These calculated values have been blurred a little, so none is exact.

Entry for the C$_\text{N}$-Mg$_\text{Al}$ complex in 2H-AlN: approximate r²SCAN binding energy (positive if they attract) (C_N(+1) + Mg_Al(-1) → C_N–Mg_Al(0)) = 1.4 eV.
According to approximate HSE, the binding energy (positive if they attract) (La_Zr(0) + Ta_Hf(+1) → La_Zr–Ta_Hf(+1)) for the La$_\text{Zr}$-Ta$_\text{Hf}$ complex in ordered Hf$_{0.5}$Zr$_{0.5}$O$_{2}$ (Pc, #7, ordered alloy) equals about 0.59 eV.
The binding energy (positive if they attract) (Y_Zr(0) + H_i(+1) → Y_Zr–H_i(+1)) for the Y$_\text{Zr}$-H$_\text{i}$ complex in ordered Hf$_{0.5}$Zr$_{0.5}$O$_{2}$ (Pc, #7, ordered alloy), according to approximate PBE0, is about -0.2 eV.
The binding energy (positive if they attract) (Ga_Cd(+1) + v_Te(+2) → Ga_Cd–v_Te(+3)) obtained with approximate r²SCAN for the Ga$_\text{Cd}$-Va$_\text{Te}$ complex in zinc-blende CdTe is about -0.83 eV.
For reference, the approximate HSE binding energy (positive if they attract) (Fermi level at the conduction band's bottom) for the O$_\text{As}$-Se$_\text{As}$ complex in ZB GaAs (remark: the host may rearrange around O_As–Se_As(0); the host may rearrange around O_As(-1)) is 0.87 eV.
Within approximate r²SCAN, the binding energy (positive if they attract) (Sr_Hf(-2) + W_Hf(+1) → Sr_Hf–W_Hf(-1)) for the Sr$_\text{Hf}$-W$_\text{Hf}$ complex in ordered Hf$_{0.5}$Zr$_{0.5}$O$_{2}$ (Pc, #7, ordered alloy) comes to about 0.56 eV.
Q: What is the approximate HSE binding energy (positive if they attract) (Mg_Hf(+1) + Sc_Hf(-1) → Mg_Hf–Sc_Hf(0)) for the Mg$_\text{Hf}$-Sc$_\text{Hf}$ complex in ordered Hf$_{0.5}$Zr$_{0.5}$O$_{2}$ (Pc, #7, ordered alloy) (remark: the host may rearrange around Mg_Hf–Sc_Hf(0); the host may rearrange around Mg_Hf(+1); a lower state of Mg_Hf(+1) may be missing)? A: 1.37 eV.
Density functional theory with approximate HSE puts the binding energy (positive if they attract) (C_O(-2) + Mg_Al(-1) → C_O–Mg_Al(-3)) for C on O's site next to Mg on Al's site in alpha-Al2O3 (R-3c) (remark: C_O–Mg_Al(-3) has rearranged away from the named sites) at -0.6 eV.
Going by approximate r²SCAN, the binding energy (positive if they attract) (Zr_Hf(0) + v_Hf(-1) → Zr_Hf–v_Hf(-1)) for the Zr$_\text{Hf}$-Va$_\text{Hf}$ complex in monoclinic HfO$_{2}$ (remark: the host may rearrange around Zr_Hf–v_Hf(-1); the host may rearrange around v_Hf(-1)) should be -0.14 eV.
With the approximate r²SCAN functional, the binding energy (positive if they attract) (Al_Sc(0) + Mg_Sc(-1) → Al_Sc–Mg_Sc(-1)) for the Al$_\text{Sc}$-Mg$_\text{Sc}$ complex in cubic Sc$_{2}$O$_{3}$ works out to -0.25 eV.
The table lists the approximate HSE binding energy (positive if they attract) (Fermi level at mid-gap) for the C$_\text{O}$-La$_\text{Zr}$ complex in monoclinic ZrO$_{2}$ as about 0.9 eV.
For the Hf$_\text{Zr}$-H$_\text{i}$ complex in monoclinic ZrO$_{2}$, we find the approximate HSE binding energy (positive if they attract) (Hf_Zr(0) + H_i(-1) → Hf_Zr–H_i(-1)) to be 0.0 eV.
Checked the approximate r²SCAN binding energy (positive if they attract) (S_O(+2) + Sn_Ga(+1) → S_O–Sn_Ga(+3)) for the S$_\text{O}$-Sn$_\text{Ga}$ complex in beta-Ga$_{2}$O$_{3}$ and got -1.0 eV.
If you need the binding energy (positive if they attract) (Mg_Zn(0) + N_O(+5) → Mg_Zn–N_O(+5)) for the Mg$_\text{Zn}$-N$_\text{O}$ complex in InGaZnO$_{4}$ (P2/m, #10, ordered alloy) (remark: Mg_Zn–N_O(+5) has rearranged away from the named sites; Mg_Zn–N_O(+5) may not be converged; N_O(+5) may not be converged), approximate PBE0 gives about -0.69 eV.
The approximate PBE0 data give the binding energy (positive if they attract) (Zr_Si(0) + F_i(+1) → Zr_Si–F_i(+1)) for the Zr$_\text{Si}$-F$_\text{i}$ complex in α-quartz SiO$_{2}$ (remark: Zr_Si–F_i(+1) can rearrange into a lower defect; Zr_Si–F_i can rearrange into a lower defect; the host may rearrange around Zr_Si–F_i(+1); F_i(+1) can rearrange into a lower defect; F_i can rearrange into a lower defect) as 1.12 eV.
The binding energy (positive if they attract) (Ga_Mg(+1) + v_Mg(+1) → Ga_Mg–v_Mg(+2)) obtained with approximate r²SCAN for the Ga$_\text{Mg}$-Va$_\text{Mg}$ complex in periclase (MgO) is about -0.6 eV.
The predicted binding energy (positive if they attract) (Se_Si(0) + Cl_i(+1) → Se_Si–Cl_i(+1)) for the Se$_\text{Si}$-Cl$_\text{i}$ complex in Si-I, using approximate HSE, is about 1.61 eV.
